Estimated by a model fitted to DFT

Compound; Theory; Remark; Work of separation (WoS) [J/m²]
ScSb(100)/WN(101̄0) junction; ML-r²SCAN+rVV10; -; 1
AlGaN₂(010) [wurtzite (10-10)]/BaI₂(001) junction; ML-r²SCAN+rVV10; -; 0.69
NbPd₃(112)/InAs(110) junction; ML-r²SCAN+rVV10; this method failed a lab check: work of separation; 1.98
Ni₃B(001)/WC(101̄1) junction; ML-r²SCAN+rVV10; -; 4.74
YRh₂(111)/NbB(001) junction; ML-r²SCAN+rVV10; -; 4.01
Tl(0001)/β-Co(110) junction; ML-r²SCAN+rVV10; -; 2.1
YGe(001)/TlBiS₂(0001) junction; ML-r²SCAN+rVV10; this method failed a lab check: work of separation; 0.69
Hf(0001)/AgYTe₂(100) junction; ML-r²SCAN+rVV10; this method failed a lab check: work of separation; 2.11